Surrogate-model predictions

beta-Ga2O3, W_Ga-N_i complex by ML-HSE06 -> charge-neutral pair binding energy 1.81 eV
diamond cubic Si, Be at a Si site next to Te substituting for Si by surrogate HSE06 -> pair binding energy at total charge 0 2.09 eV
diamond, Be_i defect in the first coordination shell of a single F atom replacing C by ML-predicted HSE06 -> Fermi-level-dependent binding energy at the valence band's top -0.04 eV
antiferrodistortive SrTiO3, Cd on Sr's site next to Nb on Ti's site by ML-estimated HSE06 -> binding energy of the complex formed via Cd_Sr(0) + Nb_Ti(+1) → Cd_Sr–Nb_Ti(+1) -0.01 eV
wurtzite ZnO, nearest-neighbor pair of Re replacing a Zn atom and a Li atom occupying a Zn site by ML-estimated HSE06 -> energy released by the reaction Li_Zn(-1) + Re_Zn(+2) → Li_Zn–Re_Zn(+1) 1.04 eV
zinc-blende AlAs (F-43m), In_Al substitutional defect next to the Zr-on-Al substitution by surrogate HSE06 -> energy released by the reaction In_Al(0) + Zr_Al(-1) → In_Al–Zr_Al(-1) 0.04 eV
c-BN, single B vacancy adjacent to the Ba-on-B substitution by ML-predicted HSE06 -> binding energy for all-neutral constituents 3.92 eV
monoclinic ZrO2, Nb_Zr-Ti_Zr complex by ML-predicted HSE06 -> binding energy of the pair in charge state +2 -0.07 eV
polar orthorhombic HfO2 (Pca21), nearest-neighbour pair of the Li_i defect and the C-on-O substitution by ML-predicted HSE06 -> binding energy (positive if they attract) (C_O(0) + Li_i(+1) → C_O–Li_i(+1)) 0.5 eV
InGaZnO4 (P2/m), Fe_In-N_O complex, an ordered alloy by ML-predicted HSE06 -> binding energy (positive if they attract) (Fe_In(0) + N_O(+4) → Fe_In–N_O(+4)) 0.63 eV
bulk 2H-MoS2, first-neighbour pair formed by Al substituting for Mo and the Nb_Mo substitutional defect by surrogate HSE06 -> binding energy (attraction positive) for Al_Mo(-2) + Nb_Mo(-1) → Al_Mo–Nb_Mo(-3) -0.85 eV
hafnon (HfSiO4), nearest-neighbor pair of an extra, interstitial H atom and Na substituting for Si by surrogate HSE06 -> binding energy of the 0 complex 1.72 eV
4H-SiC, chromium atom at an interstitial site beside an arsenic atom occupying a silicon site by ML-predicted HSE06 -> binding energy of the complex formed via As_Si(+1) + Cr_i(+2) → As_Si–Cr_i(+3) -1.05 eV
quartz (SiO2) (P3221), Cu_Si-Zr_Si complex by ML-estimated HSE06 -> energy released by the reaction Cu_Si(-3) + Zr_Si(0) → Cu_Si–Zr_Si(-3) 0.4 eV
2H-WS2 (P63/mmc), Ta occupying one W site and an extra Li atom between lattice sites side by side by surrogate HSE06 -> binding energy (positive if they attract) (Fermi level at the conduction band's bottom) 0.47 eV
wurtzite GaN (P63mc), phosphorus on the nitrogen site next to substitutional tin on the gallium sublattice by ML-HSE06 -> equilibrium binding energy at the conduction band's bottom -0.06 eV